Estimated by a model fitted to DFT

| compound | space group | case | theory | remark | result |
|---|---|---|---|---|---|
| orthorhombic HfO<sub>2</sub> (hafnium dioxide) | Pca2<sub>1</sub> | Ta<sub>Hf</sub>–Sc<sub>Hf</sub> complex | estimated HSE06 hybrid DFT | - | binding energy E<sub>b</sub> (isolated defects minus complex) for Sc<sub>Hf</sub> (q = 0) + Ta<sub>Hf</sub> (q = +1) -> (Sc<sub>Hf</sub>–Ta<sub>Hf</sub>) (q = +1) 0.1 eV |
| α-aluminium oxide | - | Fe<sub>Al</sub>–Cl<sub>O</sub> complex | ML-HSE06 hybrid DFT | - | binding energy E<sub>b</sub> (isolated defects minus complex) for Cl<sub>O</sub> (q = +1) + Fe<sub>Al</sub> (q = -2) -> (Cl<sub>O</sub>–Fe<sub>Al</sub>) (q = -1) 1.75 eV |
| monoclinic HfZrO<sub>4</sub> (hafnium zirconate) | Pc | Si<sub>Hf</sub>–Li<sub>Zr</sub> complex, ordered mixed crystal | ML-predicted HSE06 hybrid DFT | - | binding energy E<sub>b</sub> (isolated defects minus complex) for Li<sub>Zr</sub> (q = 0) + Si<sub>Hf</sub> (q = 0) -> (Li<sub>Zr</sub>–Si<sub>Hf</sub>) (q = 0) 1.2 eV |
| diamond (carbon) | - | Zn<sub>C</sub>–Ag<sub>C</sub> complex | surrogate HSE06 hybrid DFT | - | binding energy E<sub>b</sub> (isolated defects minus complex) for Ag<sub>C</sub> (q = -1) + Zn<sub>C</sub> (q = -2) -> (Ag<sub>C</sub>–Zn<sub>C</sub>) (q = -3) 2.09 eV |
| cubic CaF<sub>2</sub> (calcium difluoride) | Fm-3m | W<sub>Ca</sub>–Si<sub>F</sub> complex | ML-estimated HSE06 hybrid DFT | shallow levels aren't counted | (+/0) thermodynamic transition level above the valence band edge 5.16 eV |
| wurtzite AlN | P63mc | O on N's site next to Y on Al's site | estimated HSE06 hybrid DFT | shallow levels aren't counted | (+/0) thermodynamic transition level above the valence band edge 4.93 eV |
| bixbyite In2O3 | Ia-3 | Ca on In's site next to Ge on In's site | ML-predicted HSE06 hybrid DFT | - | binding energy E<sub>b</sub> (isolated defects minus complex) for neutral defects 2.54 eV |
| beta-trisilicon tetranitride | - | Nb<sub>Si</sub>–Mn<sub>Si</sub> complex | ML-HSE06 hybrid DFT | shallow levels aren't counted | (−/2−) thermodynamic transition level above the valence band edge 4.08 eV |
| wurtzite GaN | P63mc | Mn on Ga's site next to Mn on Ga's site | estimated HSE06 hybrid DFT | shallow levels aren't counted | (−/2−) thermodynamic transition level above the valence band edge 2.3 eV |
| beta-gallia | - | K<sub>i</sub>–Mo<sub>Ga</sub> complex | ML-estimated HSE06 hybrid DFT | shallow levels aren't counted | (3+/2+) thermodynamic transition level above the valence band edge 1.69 eV |
| c-elemental silicon | - | Li<sub>i</sub>–B<sub>Si</sub> complex | ML-HSE06 hybrid DFT | - | binding energy E<sub>b</sub> (isolated defects minus complex) for Fermi energy at the valence band edge 0.34 eV |
| zinc-blende carborundum | - | Be<sub>i</sub>–Li<sub>Si</sub> complex | ML-predicted HSE06 hybrid DFT | - | binding energy E<sub>b</sub> (isolated defects minus complex) for Li<sub>Si</sub> (q = -1) + Be<sub>i</sub> (q = +2) -> (Li<sub>Si</sub>–Be<sub>i</sub>) (q = +1) 2.92 eV |
| ZrO2 | P42/nmc | S migration by the vacancy mechanism, tetragonal, on O's site, paired with a vacancy of O, charge +2 | surrogate r2SCAN meta-GGA | - | migration barrier 1.6 eV |
| monoclinic InGaZnO<sub>4</sub> (indium gallium zinc oxide) | P2/m | Li<sub>i</sub>–P<sub>Zn</sub> complex, ordered mixed crystal | ML-HSE06 hybrid DFT | - | binding energy E<sub>b</sub> (isolated defects minus complex) for neutral defects -0.15 eV |
| wurtzite ZnO | P63mc | In on Zn's site next to interstitial Cu | estimated HSE06 hybrid DFT | - | binding energy E<sub>b</sub> (isolated defects minus complex) for In<sub>Zn</sub> (q = +1) + Cu<sub>i</sub> (q = +2) -> (In<sub>Zn</sub>–Cu<sub>i</sub>) (q = +3) -1.1 eV |
| AlAs | F-43m | Mo migration by the interstitial mechanism, zinc-blende, charge +1 | ML-predicted r2SCAN meta-GGA | - | migration barrier 1.55 eV |
| c-boron nitride | - | Sn<sub>B</sub>–Si<sub>N</sub> complex | surrogate HSE06 hybrid DFT | shallow levels aren't counted | (4+/3+) thermodynamic transition level above the valence band edge 0.04 eV |
| cuprite dicopper oxide | - | F<sub>i</sub>–C<sub>i</sub> complex | ML-estimated HSE06 hybrid DFT | - | binding energy E<sub>b</sub> (isolated defects minus complex) for neutral defects 2.1 eV |
| molybdenite (molybdenum(IV) sulfide) | P6<sub>3</sub>/mmc | La<sub>Mo</sub>–Be<sub>Mo</sub> complex | ML-estimated HSE06 hybrid DFT | - | binding energy E<sub>b</sub> (isolated defects minus complex) for Be<sub>Mo</sub> (q = 0) + La<sub>Mo</sub> (q = -1) -> (Be<sub>Mo</sub>–La<sub>Mo</sub>) (q = -1) 1.53 eV |
| anatase titania | I4<sub>1</sub>/amd | Nb<sub>Ti</sub>–As<sub>Ti</sub> complex | ML-predicted HSE06 hybrid DFT | shallow levels aren't counted | (2+/0) thermodynamic transition level above the valence band edge 3.26 eV |
| zinc-blende gallium(III) arsenide | F-43m | Cr<sub>i</sub>–Ta<sub>Ga</sub> complex | estimated HSE06 hybrid DFT | shallow levels aren't counted | (3+/2+) thermodynamic transition level above the valence band edge 0.01 eV |